A fitted model's guesses for real and hypothetical materials (not calculations)

Within ML-r2SCAN, amorphous La57Hf21Y13Zr9 oxide (remark: a learned potential made the glass) is found to have a total dielectric constant (electronic + ionic) of 23.7.
Within ML-r2SCAN, amorphous Ge0.37Se0.48S0.15 (remark: a learned potential made the glass) is found to have a total dielectric constant (electronic + ionic) of 10.7.
Within ML-r2SCAN, amorphous Si0.66P0.21Nb0.13O2.17 (remark: a learned potential made the glass) is found to have a total dielectric constant (electronic + ionic) of 5.08.
amorphous Ge0.26Sb0.31Te0.24Se0.19 was studied in ML-r2SCAN (remark: a learned potential made the glass), where its total dielectric constant (electronic + ionic) equals 33.2.
amorphous Nb0.37Hf0.33Ti0.15La0.15O2.11 was studied in ML-r2SCAN (remark: a learned potential made the glass), where its total dielectric constant (electronic + ionic) equals 22.3.
Within ML-r2SCAN, amorphous Zr58Ta23Si19 oxide (remark: a learned potential made the glass) is found to have a total dielectric constant (electronic + ionic) of 17.2.
amorphous Mn44In31Si13Sn12 oxide was studied in ML-r2SCAN (remark: a learned potential made the glass), where its total dielectric constant (electronic + ionic) equals 12.6.
amorphous Mg0.38As0.26Te0.36 was studied in ML-r2SCAN (remark: a learned potential made the glass), where its total dielectric constant (electronic + ionic) equals 15.1.
Within ML-r2SCAN, amorphous Hf0.59Al0.27Ti0.07Zr0.07O1.865 (remark: a learned potential made the glass) is found to have a total dielectric constant (electronic + ionic) of 17.3.
Within ML-r2SCAN, amorphous silicon niobium oxynitride (Nb/(Si+Nb) = 0.1, N/(N+O) = 0.16) (remark: a learned potential made the glass) is found to have a total dielectric constant (electronic + ionic) of 5.33.
Within ML-r2SCAN, amorphous Sb21Ag9Ge16Te54 (remark: a learned potential made the glass) is found to have a total dielectric constant (electronic + ionic) of 38.7.
Within ML-r2SCAN, amorphous Zn0.66In0.28Hf0.06O1.2 (remark: a learned potential made the glass) is found to have a total dielectric constant (electronic + ionic) of 14.5.